barium calcium tungstate (Ba2CaWO6) (P2/c) | ML-r²SCAN | r2SCAN electronic dielectric constant 4.17